Within ML-r2SCAN+U+rVV10, the (12-1) face of triclinic C12H18Co3N4O18 (P-1) is found to have an ionization energy of 5.53 eV.
triclinic C12H6Cl2N4O5 (P-1) was studied in ML-r2SCAN and r2SCAN+rVV10, where its static dielectric constant equals 4.60.
Within ML-r2SCAN+U, triclinic Cu9Pb2O8 (P-1) is found to have a bulk modulus of 58 GPa.
Within ML-r2SCAN+rVV10, triclinic OsMg2Li6Cl14 (P-1) is found to have an estimated band gap of 0.60 eV.
A La-for-Ba substitution (La_Ba) in orthorhombic BaTe2O6 (Cmcm) was studied in an ML model of the study of a defect (r2SCAN, against HSE06's band edges, with one trapped carrier's self-interaction removed) (remark: further charges may be stable), where its defect's formation energy in mid-gap, under the growth that favours it equals 0.43 eV.
The (212) face of monoclinic NbTiSe4 (P2/m) was studied in ML-rev-vdW-DF2, where its work function equals 5.22 eV.
Zr6FeAl2 on CdS(000-1) was studied in ML-r2SCAN with HSE06 band edges (remark: this method failed a lab check), where its electron barrier equals 0.18 eV.
Within ML-r2SCAN+rVV10 with HSE06 band edges, the fcc aluminum (111)/perovskite yttrium scandate (110) interface (remark: this method failed a lab check) is found to have an electron barrier of 2.19 eV.
Within ML-DFT (r2SCAN), monoclinic CaSnSc6O8(OH)6·3H2O (P2/c) is found to have an electron effective mass of 1.43 electron masses.
cubic InCu2Th (Fm-3m) was studied in ML-DFT (r2SCAN), where its plasma energy in r2SCAN equals 4.52 eV.
Within ML-DFT (r2SCAN), Sr3CdH4Cl4O4 (P21/c) is found to have an electronic permittivity of 2.92.
Within ML-hybrid DFT (HSE06), SrSi(BO3)2 (R-3) is found to have a formation energy of -2.81 eV per atom.
Nb3Ta on alumina, interfacial oxygen 4.5 nm⁻² was studied in ML-DFT (r2SCAN) (remark: a learned potential made the glass; this method failed a lab check), where its effective work function equals 4.11 eV.
Within ML-DFT (r2SCAN), amorphous Sc2O3-SrO-SiO2 (38.8 mol% SrO and 21.2 mol% Sc2O3, balance SiO2) (remark: a learned potential made the glass) is found to have a formation energy of -3.35 eV/atom.
Within ML-r2SCAN+rVV10 with HSE06 band edges, interstitial O in Ba2SnO4 (P21/m) (in the growth that favours it most) (remark: further charges may be stable) is found to have a formation energy with Fermi level in mid gap of 1.44 eV.
The (10-11) face of rhombohedral AlLuF6 (R-3) was studied in ML-DFT (r2SCAN), where its surface energy equals 0.97 J/m².
Within ML-r2SCAN with HSE06 band edges, interstitial Y in Y4C3 (I-43d) (in the growth that favours it most) (remark: further charges may be stable) is found to have a formation energy with Fermi level in mid gap of 5.15 eV.
Within ML-DFT (r2SCAN), NbRh on InP(001) is found to have an interface energy of 0.01 J/m².
the D03 triiron silicide (110)/anti-bixbyite magnesium phosphide (110) interface was studied in ML-r2SCAN+rVV10 with HSE06 band edges (remark: this method failed a lab check), where its electron barrier equals 0.22 eV.
Dilute-limit Ru incorporation in cubic Ni (Fm-3m) was studied in ML-DFT (r2SCAN), where its heat of solution from its element equals 0.54 eV.
Mg4CoP4Pd3 (P-62m) was studied in ML-DFT (r2SCAN), where its bulk modulus equals 117 GPa.
W3Te4 (R-3) was studied in ML-DFT (r2SCAN), where its mean linear thermal expansion at 300 K equals 9.7 ppm/K.
Within ML-DFT (r2SCAN), amorphous SiO2/HfO2 with an oxide layer of 50% C and 50% Y (remark: a learned potential made the glass; this method failed a lab check; the HfO2 is largely crystalline) is found to have a threshold shift of -0.421 V.
A Li-for-Ca substitution (Li_Ca) in orthorhombic Ca2GeO4 (Pnma) was studied in ML-DD-RSH-CAM (remark: further charges may be stable), where its transition level above valence band (0/-1) equals 2.87 eV.